A fitted model's guesses for known or invented materials

With ML-r2SCAN+rVV10, we obtain for lanthanum lead hafnium oxide glass (La0.62Pb0.24Hf0.14O1.45) (remark: a learned potential made the glass) a density ρ of 7.20 g/cm³.
With ML-r2SCAN+rVV10, we obtain for amorphous Si71Ca17Co12 oxide (remark: a learned potential made the glass) a density ρ of 2.65 g/cm³.
With ML-r2SCAN+rVV10, we obtain for tantalum boron oxide glass (Ta0.67B0.33O2.17) (remark: a learned potential made the glass) a density ρ of 6.09 g/cm³.
With ML-r2SCAN+rVV10, we obtain for barium lanthanum strontium oxide glass (Ba0.55La0.29Sr0.16O1.145) (remark: a learned potential made the glass) a density ρ of 5.48 g/cm³.